{"formula": "AgIn₃Tl₂K₆Cl₁₈", "sg": "P1̄, No. 2", "xc": "ML-r²SCAN+rVV10", "hole density of states mass [m_e]": 6}
{"formula": "AgHMgO₂", "sg": "C2/m, No. 12", "xc": "ML-DFT-r2SCAN", "hole density of states mass [m_e]": 3.8}